Formula & System & Theory & Remark & (1+/0) defect level above the top of the valence band [eV] \\
\hline
chalcopyrite ZnGeN₂ & N on the Ge site & ML-HSE06 & further charges may be stable & 2.0 \\